Within ML-r²SCAN+U, Cu$_3$V$_2$IrO$_6$ (space group C2/m) is found to have a bulk modulus B of 173 GPa.
Within ML-HSE06, on the structure from r²SCAN+U, Li$_4$CrSbO$_6$ (space group C2) is found to have an electronic dielectric constant of 3.48.
Within ML-r²SCAN, NiNbF$_7$ (001) (space group P2$_1$/c) is found to have an E$_{ads}$(N) from r2SCAN of 3.25 eV.
Within ML-r²SCAN, Sc$_{18}$Al$_5$Ag$_6$Ir$_{15}$Ru$_3$ (space group R-3m) is found to have an intraband plasma frequency of 2.76 eV.
Within ML-r²SCAN+rVV10, Al (001)/TaC (001) (remark: this method failed a lab check) is found to have a work of interfacial separation per unit area of 1.78 J/m².
the a-SiO$_2$/a-HfO$_2$ interface with Mo–Pr oxide interlayer (cation ratio 50:50) was studied in ML-r²SCAN (remark: a learned potential made the glass; this method failed a lab check; the HfO2 is largely crystalline), where its gate threshold voltage shift equals -0.401 V.
A bismuth vacancy (VBi) in RbBiO$_2$ (space group C2/c) was studied in ML-r²SCAN with HSE06 band edges (remark: further charges may be stable), where its charge-state transition level (0/+1) referenced to the VBM equals 0.77 eV.
Within ML-r²SCAN with HSE06's shift, amorphous Y52Si48 oxide (remark: a learned potential made the glass; this method failed a lab check) is found to have a predicted Tauc bandgap E$_g$ of 6.23 eV.
the RhSi/AlGaN$_2$ (10-10) metal-semiconductor junction was studied in ML-r²SCAN, where its specific interface energy γ$_i$ equals 1.82 J/m².
Ga3La on amorphous HfSiO4 was studied in ML-r²SCAN (remark: a learned potential made the glass), where its rigid work of separation equals 1.47 J/m².
hexagonal InGaO$_3$ (10-12) on cubic Ge (111) was studied in ML-r²SCAN+rVV10 (remark: this method failed a lab check), where its interface separation energy equals 1.69 J/m².
Within ML-r²SCAN, ZnInGa$_3$As$_4$Se (space group R3m) (temperature: 300) is found to have a Tr(κ$_L$)/3 of the isotopically pure material at 300 K (BTE, r2SCAN functional) of 13.5 W/mK.
Within ML-r²SCAN, La$_4$Fe$_6$NiGe$_5$ (space group C2) is found to have a shear modulus G of 35.5 GPa.
Within an ML model of a dielectric-dependent hybrid with spin–orbit coupling, the interface of PbHfO$_3$ with SrSnO$_3$ on a (001) NdGaO$_3$ substrate (remark: this method failed a lab check) is found to have a barrier height for holes going from the first layer to the second layer of 1.67 eV.
The O–S exchange defect in Yb$_2$O$_2$S (space group P-3m1) (charge: 0) was studied in ML-r²SCAN, where its antisite pair formation energy (nearby sites) equals 3.32 eV.
tetragonal ZrO$_2$ (001) covered by β-Mg$_2$Si (110) was studied in ML-r²SCAN+rVV10 with HSE06 band edges, where its barrier height for holes going from the film to the substrate equals 4.63 eV.